Neural-network predictions (not first-principles results).

Calculations on substitutional F on the Se site in tetragonal ordered Mg0.4Zn0.6Se0.2S0.8 (I-4m2) with ML-r2SCAN with HSE06 band edges (remark: further charges may be stable) yield an acceptor ionization energy (-1/0) of 2.91 eV.